Surrogate-model predictions

Q: What does ML-r2SCAN+rVV10 give for cubic CeO₂(110) on C-type Gd₂O₃(110)?
A: The separation work is 2.5 J/m2.

Task: estimate the ML-r2SCAN+rVV10 result for the Pt(001)/B-type pentoxide-type Nb₂O₅(100) interface (remark: this method failed a lab check: a work of adhesion's change between two substrates).
Answer: ideal work of separation (W_sep) 1.2 J/m2

Q: What does ML-r2SCAN+rVV10 give for hexagonal Ru(10-10) on tetragonal PbTiO₃(100) (remark: this method failed a lab check: work of separation)?
A: The separation work is 2.1 J/m2.

Task: estimate the ML-r2SCAN+rVV10 result for cubic YB₁₂(110) on orthorhombic GaO₂H(100) (remark: this method failed a lab check: work of separation).
Answer: separation work 2 J/m2

Task: estimate the ML-r2SCAN+rVV10 result for L12 VRh₃(111) on cubic Yb(111).
Answer: separation work 3.2 J/m2

Q: What does ML-r2SCAN+rVV10 give for rhombohedral ScBO₃(10-14) on orthorhombic Sr₂SnS₄(010)?
A: The separation work is 0.6 J/m2.

Task: estimate the ML-r2SCAN+rVV10 result for orthorhombic Cr₃C₂(100) on cubic KMgF₃(100) (remark: this method failed a lab check: work of separation).
Answer: separation work 1 J/m2

Task: estimate the ML-r2SCAN+rVV10 result for Pa-3 CoS2(100) on Fm-3m KF(100) (remark: this method failed a lab check: work of separation).
Answer: separation work 0.3 J/m2